Learned estimates of DFT results (not simulated directly)

We ran ML-r2SCAN+rVV10 on the (010) niobium oxynitride surface (Pca2$_{1}$, no. 29) and found that its ionization potential is 7.16 eV.
When the (120) ordered Hf$_{2}$In$_{2.5}$Al$_{0.5}$ surface (P4/m, no. 83) is calculated with ML-r²SCAN, the surface energy is 1.30 J/m².
When the V (110)–B-terminated aluminium diboride-structured TiB$_{2}$ (0001) interface is calculated with ML-r2SCAN+rVV10 (remark: this method failed a lab check), the work of separation is 6.59 J/m².
We ran ML-r²SCAN on a-AlSiYO$_{x}$ (Al:Si:Y = 65:22:13) (remark: a learned potential made the glass) and found that its static dielectric constant is 8.6.
When the In (101)/monolayer α-In$_{2}$Se$_{3}$ (octahedral In down) junction is calculated with ML-r2SCAN+rVV10, the unrelaxed work of separation is 0.54 J/m².
When CdTe2 (Pa-3) (temperature: 300) is calculated with ML-r2SCAN+rVV10, the mean lattice thermal conductivity with one isotope of each element at 300 K by the Boltzmann equation in r2SCAN is 0.80 W/(m K).
When amorphous P69Hf22La9 oxide is calculated with ML-r²SCAN (remark: a learned potential made the glass), the static dielectric constant is 7.29.
When BeW$_{2}$Se$_{2}$S$_{2}$ (P-3m1, no. 164) is calculated with ML-r²SCAN, the bulk modulus is 53 GPa.
We ran ML-r²SCAN on Gd$_{3}$BiO$_{7}$ (Pmm2, no. 25) and found that its bulk modulus is 137 GPa.
We ran ML-r²SCAN on Sc$_{5}$Sn$_{4}$ (C2/m, no. 12) and found that its shear modulus is 37.1 GPa.
When the β-Al$_{x}$In$_{1-x}$GaO$_{3}$ (x = 0.5)/β-(Al$_{x}$Ga$_{1-x}$)$_{2}$O$_{3}$ (x = 0.25) interface, coherently strained to (001)-oriented β-Ga$_{2}$O$_{3}$ is calculated with an ML model of a dielectric-dependent hybrid+SOC (remark: this method failed a lab check), the electron barrier from the first layer into the second is 0.41 eV.
When Hf$_{3}$MoPb$_{3}$W$_{2}$O$_{18}$ (C222$_{1}$, no. 20) is calculated with ML-r²SCAN, the mean electron mass is 2.53 electron masses.
When HfCoIn (P-62c) is calculated with ML-r²SCAN, the predicted band gap is 0.00 eV.
When two-layer NbTe$_{2}$I$_{2}$ is calculated with ML-r2SCAN+rVV10 (remark: this method failed a lab check), the work of separation is 0.238 J/m².
We ran ML-r²SCAN on a dilute Hf impurity in tantalum (Im-3m, no. 229) and found that its heat of solution from its element is 0.50 eV.
When Fe$_{2}$NiBi$_{4}$RuO$_{14}$ (P6/mmm, no. 191) is calculated with ML-r2SCAN+U, the energy of formation is -1.23 eV per atom.
When Sr3Lu4Sn3O14 (Cm) is calculated with ML-r²SCAN (remark: without LO-TO splitting), the top optical phonon is 708 cm⁻¹.
We ran ML-r2SCAN+rVV10 on a-P-Si-O-N (cation ratio P:Si = 57:43, N/(N+O) = 0.28) (remark: a learned potential made the glass) and found that its formation energy is -2.06 eV/atom.
We ran ML-r2SCAN+rVV10 on the Ru (11-20)/monolayer WSe$_{2}$ junction and found that its unrelaxed work of separation is 1.42 J/m².
When Ba$_{3}$Ca$_{6}$Au$_{3}$O$_{10}$ (C2/m, no. 12) is calculated with ML-r²SCAN, the plasma frequency is 1.26 eV.
We ran ML-r2SCAN+rVV10 on the (100) Al$_{4}$AsSe$_{3}$ surface (I4/mmm, no. 139) and found that its work function is 3.97 eV.
We ran ML-r²SCAN on an amorphous SiO$_{2}$/HfO$_{2}$ stack with an oxide layer whose cations are 75% titanium and 25% thorium (remark: a learned potential made the glass; this method failed a lab check; the HfO2 is largely crystalline) and found that its threshold shift is -0.137 V.
When the (100) Ba$_{2}$PbWSe$_{6}$ surface (Pnn2, no. 34) is calculated with ML-r²SCAN, the ionization potential is 5.20 eV.
We ran ML-RPBE on the (10-10) Zr$_{3}$CrN$_{2}$ surface (P6$_{3}$/mmc, no. 194) and found that its adsorption energy of N by RPBE is -2.05 eV.